compound & symmetry & theory & logarithmic derivative of the magnetic moment with respect to volume \\
\hline
Sc8Ta4Fe9Co3 & Pmmn & ML-r2SCAN & 1.81 \\
Mo2Hf3Si & P63/mmc & ML-r2SCAN & 4.64 \\